ML-DFT-r2SCAN predicts that LaNi7P2 [R3m] has a rigidity modulus of 55 GPa.
ML-DFT-r2SCAN predicts that ZrCa2O4(001) surface [I4/mmm] has a surface formation energy of 0.89 J m⁻².
ML-DFT-r2SCAN predicts that Mg16Si8Ge8BiP31(02-3) surface [P1] has a surface formation energy of 0.86 J m⁻².
ML-DFT-r2SCAN gives non-crystalline FeH (atomic ratio Fe:H = 63:37, 1.706 g/cm3) (remark: a learned potential made the glass) a zero-frequency dielectric constant of 11.0.
ML-r2SCAN+rVV10 predicts that Cu2Zn3Al10MgTe20 [I-4] has a formation energy per atom of -0.53 eV/atom.
ML-r2SCAN+rVV10 predicts that ML MoSSe (Se side down) supported on Y(10-10) has an unrelaxed work of separation W_sep of 1.78 J m⁻².
ML-r2SCAN+rVV10 with HSE06 band edges predicts that the rhombohedral RbLaO2(10-11)/triclinic HfZrO4(001) [baddeleyite (001)] heterojunction has a VBM of RbLaO2 relative to HfZrO4 of 0.91 eV.
ML-r2SCAN+rVV10 with HSE06 band edges predicts that Tl(0001) on a NaCl(001) substrate has a φBn of 2.48 eV.
ML-DFT-HSE06 gives Sc20CoCuH10N15 [P-1] a predicted bandgap of 0.64 eV.
ML-DFT-r2SCAN predicts that LiYO2 [R-3m] has a rigidity modulus of 41.4 GPa.
ML-r2SCAN+rVV10 gives Cs3K4RbS4 [P63] (remark: without LO-TO splitting) a top zone-centre optical mode of 210 1/cm.
ML-DFT-r2SCAN predicts that 3C-SiC(110) covered by Ta has an interface energy of 1.51 J m⁻².